NaBi6I12Os (R-3); ML-estimated lattice constant a; 15.48 Å